ZnCdMg2O4 [I-42m] / ML-r²SCAN / clamped-ion permittivity ε_∞ computed with the r2SCAN functional: 3.7
MnFeSbMo3O14 [P42nm] / ML-HSE06 / electronic part of the relative permittivity (ε_el): 4.6
Al2CaO4 [Cccm] / ML-HSE06 / electronic part of the relative permittivity (ε_el): 2.8
AgThRbAs2 [P-3m1] / ML-r²SCAN / clamped-ion permittivity ε_∞ computed with the r2SCAN functional: 9
InLuCa2O6 [P21/c] / ML-r²SCAN / electronic part of the relative permittivity (ε_el): 4.2
Ti4Pt3CaO12 [Im-3] / ML-HSE06 / electronic part of the relative permittivity (ε_el): 7.5
Sc2CaO4 [Pnma] / ML-r2SCAN and HSE06 / electronic part of the relative permittivity (ε_el): 3.9
ScCdRbTe3 [Cmcm] / ML-HSE06 / electronic part of the relative permittivity (ε_el): 6.8
FrAc2SbTe2 [P-3m1] / ML-HSE06 / electronic part of the relative permittivity (ε_el): 7.1
SnCs2P2 [Ibam] / ML-r²SCAN / electronic part of the relative permittivity (ε_el): 5.3
MgLuAsSe [P63mc] / ML-r²SCAN / clamped-ion permittivity ε_∞ computed with the r2SCAN functional: 7.5
In3LaN4 [Cm] / ML-r²SCAN / clamped-ion permittivity ε_∞ computed with the r2SCAN functional: 7.8